Estimates from a network trained on simulations (not calculations):

According to ML-optB86b-vdW, MgSc6Te8 (Fm-3m, no. 225) has an atomic volume of 26.5 Å^3/atom.

At the ML-r²SCAN+rVV10 level, Rb3Sc3PaO8 (R-3m, no. 166) shows an estimated electronic band gap Eg with SOC included of 0.11 eV.

At the ML-r²SCAN level, Dy6Rh16Al7 (Fm-3m, no. 225) shows an elastic constant C44 of 65.0 GPa.

According to ML-HSE06 with spin–orbit coupling, Al0.9375Ga0.0625Sb/In0.1875Ga0.8125As0.1875Sb0.8125 on Al0.125Ga0.875Sb(001) has an estimated band gap Eg of In0.1875Ga0.8125As0.1875Sb0.8125 of 0.325 eV.

At the ML-r²SCAN+rVV10 level, orthorhombic Ta3I7 (110) grown on cubic CeO2 (111) shows an interface dipole (ID) of -0.14 eV.

At the ML-r²SCAN+U and HSE06 level, Cu8Fe2O5(TaO4)4 (C2, no. 5) shows a maximum effective transverse piezoelectric coefficient e31,f of 0.230 C m⁻².

According to ML-r²SCAN, Ti35V (P-6m2, no. 187) has an unscreened free-electron (Drude) plasma energy of 2.20 eV.

At the ML-r²SCAN level, Y9Mn2Al9Ag (Pmc21) (remark: probably metallic, and in good metals electrons carry most of the heat) shows a κL,min of 0.804 W/mK.